- Sr4Y4ZnCuAg [Fmm2]: ML-r²SCAN bulk modulus K 29.5 GPa
- K15Ga2Bi3O15 [P-43m]: ML-r²SCAN bulk modulus K 34.0 GPa
- ScW2N [I4/mmm]: ML-r²SCAN bulk modulus K 259 GPa
- Sr7Ca5 [Cmmm]: ML-GGA-PBEsol bulk modulus K 13.9 GPa
- Ca4RuN4 [Ibam]: ML-r²SCAN bulk modulus K 95 GPa
- YScNi4 [F-43m]: ML-r²SCAN bulk modulus K 141 GPa
- YPt2Cu3 [Imm2]: ML-GGA-PBEsol bulk modulus K 164 GPa
- HfNb5C5 [Cm]: ML-r²SCAN bulk modulus K 256 GPa
- La10MgSn7O30 [P3]: ML-r²SCAN bulk modulus K 145 GPa
- Rb16PdGe7Cl46 [I4/mmm]: ML-r2SCAN+rVV10 bulk modulus K 17.0 GPa
- Fr2NaSbCl6 [Immm]: ML-r2SCAN+rVV10 bulk modulus K 21.6 GPa
- CuZnSi2O6 [P1]: ML-r2SCAN+rVV10 bulk modulus K 86 GPa
- Mo2Co3Ga [P6_3/mmc]: ML-r²SCAN bulk modulus K 214 GPa
- Hf3PN6 [Cmc21]: ML-r²SCAN bulk modulus K 220 GPa
- MgTc4Si3 [I4/mcm]: ML-r²SCAN bulk modulus K 218 GPa
- Ga9Ge2SiBiAs5 [C2]: ML-r²SCAN bulk modulus K 64 GPa
- Zr5Co5Ni6S4 [I4/mmm]: ML-r²SCAN bulk modulus K 136 GPa
- V2MnGe [Ama2]: ML-r²SCAN bulk modulus K 137 GPa
- CuGeAsS [R3m]: ML-r²SCAN bulk modulus K 76 GPa
- CoNi2Zn8 [Immm]: ML-r²SCAN bulk modulus K 121 GPa
- BaSnAs2SeO10 [Cm]: ML-r²SCAN bulk modulus K 55 GPa
- La2IrSbAs2O2 [P-4m2]: ML-r²SCAN bulk modulus K 79 GPa
- SrMnNiAs2 [I-4m2]: ML-r²SCAN bulk modulus K 60 GPa
- BaCuAlSi2 [I-4m2]: ML-r²SCAN bulk modulus K 72 GPa